According to ML-r2SCAN+rVV10, a (001) slab of C<sub>6</sub>H<sub>16</sub>Na<sub>2</sub>Cl<sub>4</sub>N<sub>2</sub> (P2<sub>1</sub>/c) has an isotropic part of the surface stress tensor (positive for tension) of 0.06 N/m. According to ML-r2SCAN+rVV10, a (20-1) slab of Mn<sub>2</sub>NbS<sub>6</sub> (C2/m) has an isotropic part of the surface stress tensor (positive for tension) of 0.13 N/m. According to ML-r2SCAN+rVV10, a (110) slab of Ba<sub>9</sub>La<sub>2</sub>Se<sub>12</sub> (C2/m) has an isotropic part of the surface stress tensor (positive for tension) of 0.33 N/m. At the ML-r²SCAN level, a (100) slab of BaHo<sub>4</sub>O<sub>7</sub> (Pnma) shows an isotropic part of the surface stress tensor (positive for tension) of 0.06 N/m. According to ML-r²SCAN, a (10-10) slab of La<sub>2</sub>Rh<sub>6</sub>Sn<sub>3</sub> (P-62m) has an isotropic part of the surface stress tensor (positive for tension) of 1.27 N/m. At the ML-r²SCAN level, a (10-14) slab of LiBa<sub>2</sub>Rh (R3m) shows an isotropic part of the surface stress tensor (positive for tension) of 0.23 N/m. At the ML-r²SCAN level, a (221) slab of RuPdAg<sub>2</sub> (P4/mmm) shows an isotropic part of the surface stress tensor (positive for tension) of 1.61 N/m. According to ML-r²SCAN, a (101) slab of ScNbSi (I4/mmm) has an isotropic part of the surface stress tensor (positive for tension) of 1.15 N/m. At the ML-r²SCAN level, the (130) surface of Ca2YGa8 (Immm) shows an isotropic part of the surface stress tensor (positive for tension) of 1.20 N/m. At the ML-r²SCAN level, a (11-20) slab of Li<sub>3</sub>Ni<sub>4</sub>GeC (R3m) shows an isotropic part of the surface stress tensor (positive for tension) of 1.20 N/m. According to ML-r²SCAN, a (10-11) slab of Pt<sub>6</sub>Ga<sub>8</sub>Si (R-3) has an isotropic part of the surface stress tensor (positive for tension) of 1.04 N/m. According to ML-r²SCAN, a (11-20) slab of Ti<sub>2</sub>Cu<sub>4</sub>RhAu<sub>3</sub> (P6<sub>3</sub>/mmc) has an isotropic part of the surface stress tensor (positive for tension) of 1.93 N/m. At the ML-r²SCAN level, a (001) slab of TmAs<sub>2</sub>O<sub>4</sub>Br (P4/mmm) shows an isotropic part of the surface stress tensor (positive for tension) of 0.30 N/m. According to ML-r2SCAN+U, the (-112) surface of NaPuNi4O9 (P-1) has an isotropic part of the surface stress tensor (positive for tension) of 0.96 N/m. According to ML-r²SCAN, a (001) slab of Hf<sub>2</sub>V<sub>9</sub>RuC<sub>6</sub> (P-4m2) has an isotropic part of the surface stress tensor (positive for tension) of 2.44 N/m. According to ML-r²SCAN, a (0001) slab of Fe<sub>6</sub>GeSi (P-6m2) has an isotropic part of the surface stress tensor (positive for tension) of 2.39 N/m.